Cr$_8$AlSb$_7$H$_2$O$_{32}$ [C2/c]
functional: ML-r2SCAN+U
remark: without LO-TO splitting
highest zone-center phonon frequency: 1886 cm⁻¹

SrBa$_2$F$_6$ [Immm]
functional: ML-r2SCAN+U
remark: without LO-TO splitting
highest zone-center phonon frequency: 317 cm⁻¹

CdMg$_2$Th$_3$P$_6$ [Cmcm]
functional: ML-r2SCAN+rVV10
remark: without LO-TO splitting
highest zone-center phonon frequency: 360 cm⁻¹

GaP3O9 [Cc]
functional: ML-r²SCAN
remark: without LO-TO splitting
highest zone-center phonon frequency: 1329 cm⁻¹

Ga$_3$MgOS$_4$Cl [P$\bar{3}$m1]
functional: ML-r2SCAN+rVV10
remark: without LO-TO splitting
highest zone-center phonon frequency: 624 cm⁻¹

PuK$_2$RbF$_6$ [P2$_1$/c]
functional: ML-r2SCAN+U
remark: without LO-TO splitting
highest zone-center phonon frequency: 416 cm⁻¹

TlSH [Cmcm]
functional: ML-r²SCAN
remark: without LO-TO splitting
highest zone-center phonon frequency: 2522 cm⁻¹

BRu$_2$O$_6$ [P6$_3$/mcm]
functional: ML-r²SCAN
remark: without LO-TO splitting
highest zone-center phonon frequency: 1005 cm⁻¹